Crystal & Symmetry & Case & Theory & Valence band maximum below the vacuum level [eV] \\
\hline
orthorhombic CsVOF$_{4}$ & Fdd2 & (010) slab, from the bulk band edges & ML-HSE06 & 9.23 \\